Estimates, from a fitted model

# ML-estimated energy of formation [eV atom⁻¹]
KFe(CrO4)2, -1.8
K2Bi4O7, -1.4
Mn2Si2Bi2O11, -2.1
Ti0.609Zr0.261B2, -1.0
CeGe2O6 [No. 12], -2.5
Cs3Zn2, -0.01
Al2Pd, -0.65
Na8La6Al2Ni3O19, -2.7